Estimates, from a fitted model

-- ML-estimated band gap of Si(SrS<sub>2</sub>)<sub>2</sub> is 3.60 eV
-- ML-estimated band gap of KIn<sub>2</sub>SBr<sub>5</sub> is 2.97 eV